crystal & symmetry & system & functional & remark & result \\
\hline
Zn3Mo2O9 & P21/m & Pt on Zn's site, in the growth that favours it most & ML-r2SCAN with HSE06 band edges & further charges may be stable & formation energy with the Fermi level at midgap 1.4 eV \\
As5 K2 Sb3 Sn5 Zn3 & #176 & interstitial H atom, under the most favorable growth conditions for the defect & ML-r2SCAN+rVV10 with HSE06 band edges & further charges may be stable & formation energy with the Fermi level at midgap 1.4 eV \\
Ca2 Ge1 S4 Sr1 & #6 & F-on-S substitution & an ML model of the study of a defect (r2SCAN+rVV10, against HSE06's band edges, with one trapped carrier's self-interaction removed) & further charges may be stable & mid-gap defect formation energy in the most favourable chemical-potential limit 1.1 eV \\
manganese aluminum indium fluoride Mn$_{3}$AlIn$_{6}$F$_{21}$ & #2 & F-on-In antisite, under the most favorable growth conditions for the defect & ML-r2SCAN with HSE06 band edges & further charges may be stable & formation energy with the Fermi level at midgap 1.5 eV \\
calcium scandium sulfide CaSc$_{2}$S$_{4}$ & #62 & Zr-on-Sc substitution, under the most favorable growth conditions for the defect & ML-r2SCAN with HSE06 band edges & further charges may be stable & formation energy with the Fermi level at midgap -0.5 eV \\
Cd2 S1 Se2 Zn1 & #36 & Fe-on-Zn substitution, under the most favorable growth conditions for the defect & ML-r2SCAN+rVV10 with HSE06 band edges & further charges may be stable & formation energy with the Fermi level at midgap 0.1 eV \\
Ba1 O8 P2 Si1 & #12 & N-on-O substitution, under the most favorable growth conditions for the defect & ML-r2SCAN with HSE06 band edges & further charges may be stable & formation energy with the Fermi level at midgap 1.6 eV \\
Ge2 O6 Sn1 Zn1 & #15 & interstitial F atom & an ML model of the study of a defect (r2SCAN, against HSE06's band edges) & further charges may be stable & mid-gap defect formation energy in the most favourable chemical-potential limit 0.7 eV \\
Cu1 Se7 Si1 Tb3 & #173 & Hf-on-Tb substitution, under the most favorable growth conditions for the defect & ML-r2SCAN with HSE06 band edges & further charges may be stable & formation energy with the Fermi level at midgap 1.0 eV \\
Cu2 Ge1 S2 Te1 & #44 & vanadium-on-Cu substitution & an ML model of the study of a defect (r2SCAN, against HSE06's band edges) & further charges may be stable & mid-gap defect formation energy in the most favourable chemical-potential limit 1.8 eV \\
SrO (strontium oxide) & #225 & N-on-O substitution, under the most favorable growth conditions for the defect & ML-r2SCAN with HSE06 band edges & further charges may be stable & formation energy with the Fermi level at midgap 1.0 eV \\
O5 S2 Sm2 Ti2 & #139 & interstitial H atom, under the most favorable growth conditions for the defect & ML-r2SCAN with HSE06 band edges & further charges may be stable & formation energy with the Fermi level at midgap 0.9 eV \\
As1 Ga3 Se6 & #2 & Se-on-Ga antisite, under the most favorable growth conditions for the defect & ML-r2SCAN+rVV10 with HSE06 band edges & further charges may be stable & formation energy with the Fermi level at midgap 1.0 eV \\
Li$_{4}$GeO$_{4}$ (lithium orthogermanate) & #63 & Sb-on-Ge substitution, under the most favorable growth conditions for the defect & ML-r2SCAN with HSE06 band edges & further charges may be stable & formation energy with the Fermi level at midgap 0.8 eV \\
olivine-type magnesium thioaluminate & - & Mg vacancy, under the most favorable growth conditions for the defect & ML-r2SCAN with HSE06 band edges & further charges may be stable & formation energy with the Fermi level at midgap 0.8 eV \\
Zn2FeWO6 & P21/c & Ge on O's site, in the growth that favours it most & ML-r2SCAN with HSE06 band edges & further charges may be stable & formation energy with the Fermi level at midgap 3.8 eV \\
As1 Ge1 P1 Zn1 & #24 & Ga-on-Ge substitution, under the most favorable growth conditions for the defect & ML-r2SCAN with HSE06 band edges & further charges may be stable & formation energy with the Fermi level at midgap -0.2 eV \\
BiScTe3 & R3m & Ho on Sc's site, in the growth that favours it most & ML-r2SCAN+rVV10 with HSE06 band edges & further charges may be stable & formation energy with the Fermi level at midgap 0.1 eV \\
CaTe (calcium telluride) & #225 & La-on-Ca substitution, under the most favorable growth conditions for the defect & ML-r2SCAN+rVV10 with HSE06 band edges & further charges may be stable & formation energy with the Fermi level at midgap -0.5 eV \\
Cu2 Ge1 S2 Se1 & #2 & S vacancy, under the most favorable growth conditions for the defect & ML-r2SCAN with HSE06 band edges & further charges may be stable & formation energy with the Fermi level at midgap 1.0 eV \\
t-hafnium oxide & - & Ni-on-Hf substitution, under the most favorable growth conditions for the defect & ML-r2SCAN with HSE06 band edges & further charges may be stable & formation energy with the Fermi level at midgap 0.2 eV \\
Cd3MgSe4 & P-43m & Se vacancy, in the growth that favours it most & ML-r2SCAN+rVV10 with HSE06 band edges & further charges may be stable & formation energy with the Fermi level at midgap 1.5 eV \\
Mg5Se4S & Immm & F on Se's site, in the growth that favours it most & ML-r2SCAN with HSE06 band edges & further charges may be stable & formation energy with the Fermi level at midgap 0.3 eV \\
CaGe2O5 & Pbam & Sc on Ca's site, in the growth that favours it most & ML-r2SCAN with HSE06 band edges & further charges may be stable & formation energy with the Fermi level at midgap -0.6 eV \\
SrHfS3 & Pnma & Al on Hf's site, in the growth that favours it most & ML-r2SCAN with HSE06 band edges & further charges may be stable & formation energy with the Fermi level at midgap 0.8 eV \\
Ag1 As2 Ga3 S2 & #160 & F-on-S substitution, under the most favorable growth conditions for the defect & ML-r2SCAN with HSE06 band edges & further charges may be stable & formation energy with the Fermi level at midgap 1.1 eV \\
Al1 P1 S1 Zn1 & #160 & P-on-S antisite & an ML model of the study of a defect (r2SCAN, against HSE06's band edges, with one trapped carrier's self-interaction removed) & further charges may be stable & mid-gap defect formation energy in the most favourable chemical-potential limit 0.1 eV \\
ThO$_{2}$ (thorium dioxide) & #225 & Ba-on-Th substitution, under the most favorable growth conditions for the defect & ML-r2SCAN with HSE06 band edges & further charges may be stable & formation energy with the Fermi level at midgap 0.3 eV \\
Al2 Cu2 S3 Te1 & #5 & interstitial Rh atom & an ML model of the study of a defect (r2SCAN, against HSE06's band edges) & further charges may be stable & mid-gap defect formation energy in the most favourable chemical-potential limit 2.3 eV \\
BiInSe3 & R3m & interstitial H, in the growth that favours it most & ML-r2SCAN+rVV10 with HSE06 band edges & further charges may be stable & formation energy with the Fermi level at midgap 1.1 eV \\
K3 La1 O6 Sb1 Y1 & #1 & K vacancy, under the most favorable growth conditions for the defect & ML-r2SCAN with HSE06 band edges & further charges may be stable & formation energy with the Fermi level at midgap -0.3 eV \\
Na2PdO2 & Immm & O vacancy, in the growth that favours it most & ML-r2SCAN with HSE06 band edges & further charges may be stable & formation energy with the Fermi level at midgap 1.6 eV \\